Estimates from a network trained on simulations for possibly hypothetical materials (not calculations):

[ML-HSE06+SOC] AlGaN (Al content 6.25%)/InAlN (In content 18.75%), pseudomorphic on AlN(0001) (remark: this method failed a lab check): electron barrier from the first layer into the second layer = 0.14 eV
[ML-r²SCAN+rVV10] ordered CaTe0.5S0.5 (#160), (11-20) facet: surface energy per unit area = 0.50 J/m²